compound	symmetry	case	method	surface formation energy [J m⁻²]
(1 0 0)-oriented ordered Hf0.5Zr0.5Al3 surface	P4/mmm	-	ML-r2SCAN	1.70
(1 1 0)-oriented YTa8 surface	I4/mmm	-	ML-r2SCAN	2.02
(10-13)-oriented Sc2Ru3Os surface	P63/mmc	-	ML-r2SCAN	2.44
SnClF	Pnma	(011) surface	ML-r2SCAN+rVV10	0.25
(0 2 1)-oriented As2Te3 surface	Cmc21	-	ML-r2SCAN+D4	0.20
NiAs	Pnnm	(100) surface	ML-r2SCAN	1.00
(1 0 1)-oriented C6H13NO2 surface	P1	-	ML-r2SCAN	0.11
(1 0 -1)-oriented Nb2TeBr3 surface	C2/m	-	ML-r2SCAN	0.09
(1 1 1)-oriented ordered Mg0.2Hg0.8Se surface	I4cm	-	ML-r2SCAN+rVV10	0.35
(0 1 0)-oriented Ba2Ag5Sn3 surface	Ibam	-	ML-r2SCAN+rVV10	0.82
(1 0 1)-oriented MnSi2B2O8 surface	I41/acd	-	ML-r2SCAN	1.05
(0 1 0)-oriented Ag2KAsSe2S2 surface	Pmn21	-	ML-r2SCAN+rVV10	0.30